Machine-learning estimates, not calculations

Compound	Space group	System	Functional	Remark	Transition level above valence band (+4/+3) [eV]
monoclinic HfO2	P21/c	Ta on Hf's site next to interstitial Mn	ML-predicted HSE06	shallow levels aren't counted	1.82